Machine-learning estimates, not calculations

Q: What does surrogate r²SCAN+rVV10 give for TaSi2(10-10)/Y3Ge4(001)?
A: The work of separation (WoS) is 2.61 J/m².

Q: What does surrogate r²SCAN+rVV10 give for Mg2SiO4(101)/CdGeAs2(100)?
A: The work of separation (WoS) is 1.39 J/m².